Within ML-r²SCAN, the Si(111)/TiNi2Ga interface, with segregated Sb is found to have a specific interfacial energy of 0.34 J m-2.
Within ML-r²SCAN, the (101) surface of Ag6ZnIn3 (space group P21/m) is found to have a DFT-r2SCAN NH3 adsorption energy of -0.55 eV.
Within ML-r²SCAN, RbMgH3 (rubidium magnesium hydride) (space group Pm-3m, cubic) is found to have a static relative permittivity of 8.3.
the β-(AlxGa1−x)2O3 (x = 0.375)/β-AlInxGa1−xO3 (x = 0.5) heterojunction, pseudomorphic on β-Al0.75In0.25GaO3(001) was studied in an ML model of a dielectric-dependent hybrid with spin–orbit coupling (remark: this method failed a lab check), where its barrier height for electrons going from the first layer to the second layer equals -0.48 eV.
The (010) facet of SrHfSe3 (strontium hafnium selenide) (space group Cmcm, orthorhombic) was studied in ML-r2SCAN+rVV10, where its specific surface energy equals 0.68 J m-2.
C13H19N3O5 (space group P21/c, monoclinic) was studied in ML-HSE, where its ion-clamped dielectric constant equals 2.67.
Within ML-HSE06 with spin–orbit coupling, In0.75Ga0.25As/GaAs0.1875Sb0.8125 on In0.375Ga0.625As(001) (remark: this method failed a lab check) is found to have a barrier height for electrons going from the first layer to the second layer of 0.84 eV.
the (132) MgMoO4·H2O surface (space group P-1, triclinic) was studied in ML-r2SCAN+rVV10, where its E_vac − E_VBM equals 7.59 eV.
The O self-interstitial in Li3TbSc2B4O12 (space group P4/nmm, tetragonal) was studied in ML-r2SCAN with HSE06 band edges (remark: further charges may be stable; 4f levels left out), where its (+/0) level relative to the valence band maximum equals 0.79 eV.
Al4H3I9 (space group Cmcm) was studied in ML-r2SCAN+rVV10, where its effective mass of electrons equals 1.01 m0.
Within ML-r²SCAN, the (211) YB2C2 surface (space group I4/mcm, tetragonal) is found to have a workfunction of 2.92 eV.
Within ML-r²SCAN, Ca2ZnP2 (space group P-4, tetragonal) is found to have a hole effective mass m_h* of 0.56 m0.
Within ML-r2SCAN with HSE06 band edges, the Si(001)/PdSn4 interface (remark: this method failed a lab check) is found to have an n-type SBH of 0.61 eV.
The (01-13) surface of Ca3Mg3Ag4S8 (space group P31) was studied in ML-r²SCAN, where its E_vac − E_VBM equals 5.17 eV.
MnPtTiO6 (space group P-31c) was studied in ML-r2SCAN+U, where its E_f equals -1.87 eV per atom.
Pu2NBr3 (space group C2/m, monoclinic) was studied in ML-r2SCAN+rVV10 (remark: without LO-TO splitting), where its ω_max(Γ) equals 500 cm⁻¹.
amorphous Si62La32Mg6 oxynitride with 21% N was studied in ML-HSE (remark: a learned potential made the glass), where its predicted E_g (with band tails) equals 4.57 eV.
the Cu3Au(111)–single-layer Sb2Te3 interface was studied in ML-r2SCAN+rVV10, where its unrelaxed W_sep equals 1.01 J m-2.
the 4H-SiC(000-1)/ErS interface was studied in ML-r²SCAN, where its specific interfacial energy equals 1.51 J m-2.
Within ML-r2SCAN+rVV10, La(111) bonded to WO2(111) (remark: this method failed a lab check) is found to have a W_sep of 2.63 J m-2.
Li2VO2(AsO4) (space group P1, triclinic) was studied in ML-r²SCAN, where its hole effective mass m_h* equals 7.8 m0.
Within ML-r²SCAN, amorphous Sc64Te24Bi12 oxide (remark: a learned potential made the glass) is found to have a dielectric constant κ (static) of 20.0.
Within ML-r2SCAN+rVV10 with HSE06 band edges, Ni3Ge(100)/Be2C(111) (remark: this method failed a lab check) is found to have an n-type SBH of 1.20 eV.
Within ML-r²SCAN, the (10-13) surface of PaNiP (space group P63/mmc) is found to have a specific surface energy of 1.77 J m-2.